1. Ti–Ni–Si amorphous alloy (61 at.% Ti, 25 at.% Ni and 14 at.% Si): ML-r2SCAN (remark: a learned potential made the glass; the modulus is about 15% above a fully relaxed glass's) Young modulus 123 GPa
2. Cs1 Mg1 Pr1 Te3 (Cmcm): ML-r2SCAN+rVV10 shear modulus G 11 GPa
3. Be1 Pr2 Sb4 (P-4m2): ML-r2SCAN ΔE_f -0.8 eV/atom
4. β-Al0.25In0.25Ga1.5O3/β-Al0.75In0.5Ga0.75O3 heterostructure on β-Al1.25In0.25Ga0.5O3(010): an ML model of a dielectric-dependent hybrid + SOC (remark: this method failed a lab check) band offset CBM(β-Al0.75In0.5Ga0.75O3) − CBM(β-Al0.25In0.25Ga1.5O3) -0.1 eV
5. amorphous Ge25S47Se28: ML-r2SCAN+D3 (remark: a learned potential made the glass) formation energy per atom (ΔE_f) -0.2 eV/atom
6. Cl4 Cu1 In1 K2 (P2/m): ML-r2SCAN+rVV10 ΔE_f -1.5 eV/atom
7. (Ba,Zr)O_x-inserted amorphous SiO2/HfO2 (inserted cations: 50% Ba, 50% Zr): ML-r2SCAN (remark: a learned potential made the glass; this method failed a lab check; the HfO2 is largely crystalline) shift in threshold voltage -0.86 V
8. Hg1 Mo2 O6 (C2/m): ML-r2SCAN m_h* 1.1 mₑ